Learned estimates of DFT results for possibly hypothetical materials (not simulated directly):

| Formula | Space group | Theory | Conduction-band effective mass [mₑ] |
|---|---|---|---|
| Rb6AuBr3Cl2 | C2/m | ML-r2SCAN+rVV10 | 0.93 |
| Ni2RhF7 | P21/c | ML-r2SCAN | 5.8 |